Neural-network predictions for possibly hypothetical materials:

With ML-r2SCAN+rVV10, we obtain for 2L-NiAsTe₃ (remark: this method failed a lab check) a work of separation of 0.394 J/m².
With ML-r2SCAN+rVV10, we obtain for 2L-ThTe₂ (remark: this method failed a lab check) a work of separation of 0.255 J/m².
Calculations on bilayer In2Te2S with ML-r2SCAN+rVV10 (remark: this method failed a lab check) yield a work of separation of 0.246 J/m².
Calculations on bilayer CrGeS3 with ML-r2SCAN+rVV10 (remark: this method failed a lab check) yield a work of separation of 0.282 J/m².